| Formula | Symmetry | Functional | Speed of longitudinal sound waves [km s⁻¹] |
|---|---|---|---|
| SmGeAs | P-6m2 | ML-r2SCAN meta-GGA | 4.0 |
| La₃GaSe₂ | Immm | ML-r2SCAN+rVV10 | 4.3 |
| Al₃OF₇ | C2 | ML-r2SCAN meta-GGA | 8.0 |
| Lu₂GeO₅ | P2₁/c | ML-r2SCAN meta-GGA | 5.0 |
| Y4Zn | I4/mmm | ML-r2SCAN meta-GGA | 4.2 |
| ZrNi3 | R-3m | ML-r2SCAN meta-GGA | 5.9 |
| Fe4GaSb3 | Pmmn | ML-r2SCAN meta-GGA | 4.5 |
| RbHf₂N₃ | P-3m1 | ML-r2SCAN meta-GGA | 5.4 |
| RhSn₄Th | C2/m | ML-r2SCAN meta-GGA | 3.7 |
| La₂PdCuBi₂ | P-6m2 | ML-r2SCAN+rVV10 | 3.6 |
| CaLaAs3Pd6 | R3m | ML-r2SCAN meta-GGA | 4.3 |
| Cs2PdSe8 | I41/acd | ML-r2SCAN+rVV10 | 2.3 |